Values estimated by a neural network for real and hypothetical materials (not first-principles results)

[ML-DFT (r2SCAN)] (011)-oriented orthorhombic Bi1 N1 surface [Pnma]: adsorption energy E_ads of H at the r2SCAN level = 0.1 eV
[an ML model of the study of adsorption in HSE06+D4 (starting from r2SCAN's structures)] (10-11)-oriented hexagonal B2 Yb1 surface [P6/mmm]: ΔE_O* (HSE06+D4) = -2.2 eV